Estimated by a model fitted to DFT

formula & space group & case & theory & binding energy for P$_\text{Ge}^{•}$ + C$_\text{i}^{×}$ ⇌ (P$_\text{Ge}$-C$_\text{i}$)$^{•}$ (isolated defects minus complex) [eV] \\
\hline
zinc blende Si$_{0.5}$Ge$_{0.5}$ & F$\bar{4}$3m & phosphorus–carbon complex (P$_\text{Ge}$–C$_\text{i}$), long-range-ordered alloy & ML-predicted hybrid DFT (HSE06) & 0.51 \\